formula & theory & remark & E$_c$(second layer) - E$_c$(first layer) [eV] \\
\hline
In0.125Al0.625Ga0.25N/Al0.5625Ga0.4375N on Al0.5625Ga0.4375N(0001) & ML-HSE06 + spin-orbit coupling & this method failed a lab check & 0.40 \\
GaSb/CdSe0.6875Te0.3125 on ZnTe(001) & ML-HSE06 + spin-orbit coupling & this method failed a lab check & -0.56 \\
interface of Zn$_{0.6875}$Cd$_{0.3125}$Se with AlAs, (110) orientation, at the in-plane lattice constant of InP & ML-HSE06 + spin-orbit coupling & this method failed a lab check & 0.60 \\
interface of In$_{0.8125}$Al$_{0.1875}$As$_{0.625}$P$_{0.375}$ with In$_{0.3125}$Ga$_{0.6875}$As, (001) orientation, at the in-plane lattice constant of InP & ML-HSE06 + spin-orbit coupling & this method failed a lab check & -0.24 \\
In0.125Ga0.875N/Al0.875Ga0.125N on GaN(10−10) & ML-HSE06 + spin-orbit coupling & this method failed a lab check & 1.27 \\
interface of MgS with In$_{0.5625}$Al$_{0.125}$Ga$_{0.3125}$P, (001) orientation, at the in-plane lattice constant of In$_{0.125}$Ga$_{0.875}$As & ML-HSE06 + spin-orbit coupling & this method failed a lab check & -0.46 \\
interface of Hg$_{0.3125}$Zn$_{0.6875}$Se with AlAs$_{0.125}$Sb$_{0.875}$, (001) orientation, at the in-plane lattice constant of GaSb & ML-HSE06 + spin-orbit coupling & this method failed a lab check & 1.24 \\
interface of GaAs$_{0.625}$P$_{0.375}$ with In$_{0.125}$Al$_{0.4375}$Ga$_{0.4375}$P, (110) orientation, at the in-plane lattice constant of GaAs & ML-HSE06 + spin-orbit coupling & this method failed a lab check & 0.00 \\
interface of Al$_{0.4375}$Ga$_{0.5625}$As with Al$_{0.3125}$Ga$_{0.6875}$As$_{0.5}$P$_{0.5}$, (001) orientation, at the in-plane lattice constant of AlP$_{0.9375}$Sb$_{0.0625}$ & ML-HSE06 + spin-orbit coupling & this method failed a lab check & -0.02 \\
interface of AlAs$_{0.25}$Sb$_{0.75}$ with In$_{0.25}$Ga$_{0.75}$As, (110) orientation, at the in-plane lattice constant of GaSb & ML-HSE06 + spin-orbit coupling & this method failed a lab check & -1.41 \\
interface of GaAs$_{0.25}$P$_{0.75}$ with In$_{0.3125}$Ga$_{0.6875}$P, (110) orientation, at the in-plane lattice constant of GaAs & ML-HSE06 + spin-orbit coupling & this method failed a lab check & 0.04 \\
interface of Al$_{0.3125}$Ga$_{0.6875}$As$_{0.9375}$Sb$_{0.0625}$ with Hg$_{0.5625}$Cd$_{0.4375}$S, (001) orientation, at the in-plane lattice constant of Hg$_{0.5625}$Mg$_{0.4375}$S & ML-HSE06 + spin-orbit coupling & this method failed a lab check & -1.12 \\
interface of Si$_{0.84375}$Ge$_{0.15625}$ with Si$_{0.71875}$Ge$_{0.1875}$Sn$_{0.09375}$, (110) orientation, at the in-plane lattice constant of Ge & ML-HSE06 + spin-orbit coupling & this method failed a lab check & 0.13 \\
interface of GaSb with In$_{0.875}$Al$_{0.125}$P, (001) orientation, at the in-plane lattice constant of In$_{0.875}$Ga$_{0.125}$As & ML-HSE06 + spin-orbit coupling & this method failed a lab check & -0.36 \\
Si0.53125Ge0.40625Sn0.0625/Si on Si0.96Ge0.04(001) & ML-HSE06 + spin-orbit coupling & this method failed a lab check & -0.14 \\
In0.625Al0.375As0.75Sb0.25/In0.25Al0.25Ga0.5As on Al0.3125Ga0.6875Sb(001) & ML-HSE06 + spin-orbit coupling & this method failed a lab check & -0.13 \\
Cd0.875Mg0.125S0.8125Se0.1875/InP0.75Sb0.25 on ZnTe(001) & ML-HSE06 + spin-orbit coupling & this method failed a lab check & -0.08 \\
interface of MgS$_{0.1875}$Se$_{0.8125}$ with In$_{0.875}$Ga$_{0.125}$P, (110) orientation, at the in-plane lattice constant of InP & ML-HSE06 + spin-orbit coupling & this method failed a lab check & -0.80 \\
interface of Si$_{0.8125}$Ge$_{0.0625}$Sn$_{0.125}$ with Si$_{0.75}$Ge$_{0.25}$, (001) orientation, at the in-plane lattice constant of Si & ML-HSE06 + spin-orbit coupling & this method failed a lab check & 0.10 \\
In0.25Al0.75As0.625P0.375/Ge on Ge(110) & ML-HSE06 + spin-orbit coupling & this method failed a lab check & -0.04 \\
interface of GaAs$_{0.6875}$Sb$_{0.3125}$ with InP, (110) orientation, at the in-plane lattice constant of AlAs$_{0.625}$Sb$_{0.375}$ & ML-HSE06 + spin-orbit coupling & this method failed a lab check & 0.04 \\
interface of In$_{0.1875}$Al$_{0.125}$Ga$_{0.6875}$As with In$_{0.625}$Al$_{0.375}$P, (110) orientation, at the in-plane lattice constant of GaAs & ML-HSE06 + spin-orbit coupling & this method failed a lab check & 0.20 \\
interface of Si$_{0.09375}$Ge$_{0.90625}$ with GaAs$_{0.125}$P$_{0.875}$, (001) orientation, at the in-plane lattice constant of GaAs & ML-HSE06 + spin-orbit coupling & this method failed a lab check & 0.01 \\
interface of GaAs$_{0.375}$Sb$_{0.625}$ with In$_{0.25}$Al$_{0.25}$Ga$_{0.5}$As$_{0.4375}$Sb$_{0.5625}$, (001) orientation, at the in-plane lattice constant of AlAs$_{0.375}$Sb$_{0.625}$ & ML-HSE06 + spin-orbit coupling & this method failed a lab check & 0.15 \\
interface of InN with Al$_{0.875}$Ga$_{0.125}$N, (0001) orientation, at the in-plane lattice constant of GaN & ML-HSE06 + spin-orbit coupling & this method failed a lab check & 1.72 \\
interface of Ge with Hg$_{0.125}$Mg$_{0.875}$S, (001) orientation, at the in-plane lattice constant of GaAs & ML-HSE06 + spin-orbit coupling & this method failed a lab check & 0.04 \\
interface of In$_{0.8125}$Ga$_{0.1875}$P with In$_{0.375}$Al$_{0.125}$Ga$_{0.5}$As, (001) orientation, at the in-plane lattice constant of GaAs$_{0.1875}$P$_{0.8125}$ & ML-HSE06 + spin-orbit coupling & this method failed a lab check & -0.03 \\
In0.5Ga0.5As/AlAs0.0625P0.9375 on AlAs0.5P0.5(110) & ML-HSE06 + spin-orbit coupling & this method failed a lab check & 0.09 \\
interface of AlAs$_{0.875}$P$_{0.125}$ with InAs$_{0.875}$Sb$_{0.125}$, (001) orientation, at the in-plane lattice constant of AlAs & ML-HSE06 + spin-orbit coupling & this method failed a lab check & -0.69 \\
In0.25Ga0.75Sb/AlSb on GaSb(110) & ML-HSE06 + spin-orbit coupling & this method failed a lab check & 0.48 \\
interface of ZnS$_{0.625}$Se$_{0.125}$Te$_{0.25}$ with In$_{0.875}$Al$_{0.125}$As, (001) orientation, at the in-plane lattice constant of Cd$_{0.4375}$Mg$_{0.5625}$S & ML-HSE06 + spin-orbit coupling & this method failed a lab check & -0.69 \\
interface of GaAs$_{0.375}$P$_{0.625}$ with Zn$_{0.4375}$Mg$_{0.5625}$Se, (001) orientation, at the in-plane lattice constant of In$_{0.25}$Ga$_{0.75}$As & ML-HSE06 + spin-orbit coupling & this method failed a lab check & 0.15 \\